Sc2TiO5 in Cm was studied in ML-r2SCAN meta-GGA, where its effective hole mass equals 2.73 m0. monoclinic Ca<sub>3</sub>Si<sub>2</sub>P<sub>4</sub> in C2/c (at T = 300 K) was studied in ML-r2SCAN meta-GGA, where its κ<sub>L</sub> (isotopically pure) equals 5.6 W m-1 K-1. Y2SiCl9F4 in P-1 was studied in ML-r2SCAN+rVV10, where its effective mass of electrons equals 13.5 m0. the interface of Zn<sub>0.3125</sub>Cd<sub>0.6875</sub>Se with Al<sub>0.75</sub>Ga<sub>0.25</sub>As<sub>0.3125</sub>Sb<sub>0.6875</sub>, strained to GaAs (001) was studied in ML-HSE06 + spin-orbit coupling (remark: this method failed a lab check), where its CBM of Al<sub>0.75</sub>Ga<sub>0.25</sub>As<sub>0.3125</sub>Sb<sub>0.6875</sub> relative to Zn<sub>0.3125</sub>Cd<sub>0.6875</sub>Se equals 0.66 eV. NaAl(CN2)2 in Pbcn was studied in ML-r2SCAN meta-GGA, where its incompressibility equals 90 GPa. Within ML-r2SCAN+rVV10 with HSE06 band edges, single-layer α-In<sub>2</sub>Se<sub>3</sub> (octahedral In down)/Pd(111) (remark: this method failed a lab check) is found to have an n-type Schottky barrier of -0.20 eV. Within ML-RPBE, the (11-21) surface of NbGe2 in P6222 is found to have a DFT (RPBE) adsorption energy for N* of -0.39 eV. Within ML-DFT (PBEsol), trigonal CaAl<sub>2</sub>Si<sub>2</sub> in P-3m1 is found to have a predicted band gap E<sub>g</sub> of 0.00 eV. Within ML-r2SCAN meta-GGA, monoclinic Cs<sub>4</sub>Cu<sub>3</sub>F<sub>10</sub> in C2 is found to have an effective mass of electrons of 15.0 m0. monoclinic MgIrAu<sub>2</sub>O<sub>4</sub> in C2/m was studied in ML-HSE06 hybrid DFT, where its predicted band gap E<sub>g</sub> equals 0.16 eV. The (210) surface of Os15W17 in Fm-3m was studied in ML-r2SCAN meta-GGA, where its specific surface energy equals 3.56 J/m². trigonal Cr<sub>2</sub>CoGaO<sub>4</sub> in P-3m1 was studied in ML-HSE06 hybrid DFT, where its predicted band gap E<sub>g</sub> equals 1.40 eV.